Calculated results with some random noise added

{"compound": "baddeleyite-type HfO2", "system": "W_Hf substitution next to a V_Hf vacancy", "method": "approximate HSE06", "remark": "the host may rearrange around W_Hf–v_Hf(+1); W_Hf–v_Hf can rearrange into a lower defect", "ε(+1/-2) referenced to the valence band edge [eV]": 1.49}